Estimated by a model fitted to DFT

Within ML-r2SCAN+rVV10, hexagonal Re (0001) on body-centered cubic Nb (110) is found to have a W_sep of 5.2 J/m^2.
Within ML-r2SCAN+rVV10, the rhombohedral MoB2-structured MoB2 (01−12)–Ru (0001) interface (remark: this method has passed no lab check, and failed one on pairs that react) is found to have a W_sep of 4.31 J/m^2.
Within ML-r2SCAN+rVV10, cubic RbI (100) on rhombohedral KBrO3 (11-20) is found to have a W_sep of 0.23 J/m^2.
Within ML-r2SCAN+rVV10, orthorhombic Pt2Ge3 (001) on hexagonal Nb3S4 (11-20) is found to have a W_sep of 1.45 J/m^2.
P-3m1 Ag2F(01-11) on Fm-3m Pb(111) was studied in ML-r2SCAN+rVV10, where its W_sep equals 1.13 J/m^2.
Within ML-r2SCAN+rVV10, P4/nmm CuMnAs(100) on R-3m MoB2(10-14) is found to have a W_sep of 2.69 J/m^2.
Within ML-r2SCAN+rVV10, Fm-3m Rb2PtCl6(111) on P-6m2 InSe(0001) is found to have a W_sep of 0.23 J/m^2.
cubic TaIr3 (111) on cubic ZrO2 (111) was studied in ML-r2SCAN+rVV10 (remark: this method failed a lab check: work of separation), where its W_sep equals 1.67 J/m^2.
body-centered cubic Mo (110) on tetragonal CaMoO4 (001) was studied in ML-r2SCAN+rVV10 (remark: this method failed a lab check: work of separation), where its W_sep equals 1.72 J/m^2.
Within ML-r2SCAN+rVV10, tetragonal CsAuCl3 (112) on cubic Cs2TeCl6 (110) is found to have a W_sep of 0.18 J/m^2.
Within ML-r2SCAN+rVV10, Pnnm OsP2(010) on I4/m Ga2Te5(100) is found to have a W_sep of 0.96 J/m^2.
tetragonal Sr2Nb5O9 (001) on C49 ZrSi2 (010) was studied in ML-r2SCAN+rVV10, where its W_sep equals 1.96 J/m^2.